A fitted model's guesses (not simulated directly).

ML-r²SCAN+rVV10 predicts that a-Ti₀.₁₂As₀.₅Te₀.₃₈ (remark: a learned potential made the glass) has a Young's modulus of elasticity of 25.5 GPa. ML-HSE06 with spin–orbit coupling predicts that GaAs0.0625P0.375Sb0.5625/Hg0.0625Mg0.9375Se on AlP(110) (remark: this method failed a lab check) has a CBO (Hg₀.₀₆₂₅Mg₀.₉₃₇₅Se relative to GaAs₀.₀₆₂₅P₀.₃₇₅Sb₀.₅₆₂₅) of 0.00 eV. ML-r²SCAN+rVV10 predicts that a-Zn₀.₆₈W₀.₁₇Ge₀.₁₅O₁.₄₉ (remark: a learned potential made the glass) has a density of 5.75 g/cc. an ML model of a dielectric-dependent hybrid with spin–orbit coupling gives Ca0.5Pb0.5HfO3/La0.5Y0.5LuO3 on SrZr0.25Sn0.75O3(001) (remark: this method failed a lab check) a VBO (Ca₀.₅Pb₀.₅HfO₃ relative to La₀.₅Y₀.₅LuO₃) of 0.47 eV. ML-DFT (r2SCAN) gives the interface between Zr₅Ge₃ and CdSe (000-1) an interfacial energy γ of -0.46 J m⁻². ML-DFT (r2SCAN) predicts that MgBi₂Te₄ (space group R-3m) has a high-frequency dielectric constant of 15.9. ML-r²SCAN+rVV10 gives amorphous Sb80Zr20 oxide (remark: a learned potential made the glass) a density of 5.57 g/cc. ML-hybrid DFT (HSE06) predicts that the point defect V_{N} in Be₄BN₂ (space group R-3m) (remark: further charges may be stable) has an E(0/+) - E_VBM of 1.32 eV. ML-DFT (r2SCAN) predicts that the (130) surface of TePdCd₃ (space group Cmcm) has a vacuum work function of 4.17 eV. ML-DFT (r2SCAN) predicts that the (11-20) surface of Ti₄Nb₄Re₇Ag (space group P6) has a surface energy σ of 2.81 J m⁻². ML-r²SCAN+rVV10 gives a-Lu₀.₄₂Al₀.₃₉Si₀.₁₉O₁.₅₉₅ (remark: a learned potential made the glass) a density of 5.77 g/cc. ML-r²SCAN+rVV10 gives amorphous In95Fe5 oxide (remark: a learned potential made the glass) a Young's modulus of elasticity of 109 GPa. ML-HSE06 with spin–orbit coupling gives the Al₀.₅Ga₀.₅P₀.₅₆₂₅Sb₀.₄₃₇₅/GaP heterojunction grown on GaAs(110) (remark: this method failed a lab check) a VBO (Al₀.₅Ga₀.₅P₀.₅₆₂₅Sb₀.₄₃₇₅ relative to GaP) of 0.47 eV. ML-r²SCAN+rVV10 with HSE06 band edges gives the point defect Sn_{Bi} in Ba₂BiInS₅ (space group Cmc2₁) (at the defect's most favorable μ limit) (remark: further charges may be stable) a defect formation energy E^f for a mid-gap Fermi level of 0.32 eV. ML-DFT (r2SCAN) gives Ta₄C (space group P-3m1) a heat of formation of -0.33 eV atom⁻¹. ML-r²SCAN+D4 predicts that the (001) surface of Pd₁₄CuTe (space group Amm2) has a vacuum work function of 4.84 eV. ML-r²SCAN+U predicts that the (112) surface of BaHo₂NiO₅ (space group Immm) has a surface energy σ of 1.18 J m⁻². ML-DFT (r2SCAN) predicts that Ti4Au4C3 (space group P4/mmm) has a plasma energy ħω_p of 3.68 eV. ML-DFT (r2SCAN) predicts that a-Ta₀.₅₂Al₀.₄₈O₂.₀₂ (remark: a learned potential made the glass) has an energy of formation of -3.01 eV atom⁻¹. ML-r²SCAN+rVV10 gives the (21-31) surface of Te₃S₃ (space group R3) a surface energy σ of 0.24 J m⁻². ML-r²SCAN+rVV10 predicts that Sn₃SbTe₄ (space group I4/mmm) has a shear modulus of 18.4 GPa. ML-r²SCAN+rVV10 gives the (101) surface of AgMn₂InS₄ (space group I-42m) (from the bulk band edges) an ionisation energy of 6.08 eV. ML-DFT (r2SCAN) predicts that NbAl₄CoPd₁₅Pt₂ (space group P-4m2) has a predicted energy band gap of 0.00 eV. ML-r²SCAN on a learned potential's paths gives O migration by the vacancy mechanism in HfNb2O7 (space group Ima2) (charge: -2, path: the easiest) an E_m of 0.75 eV.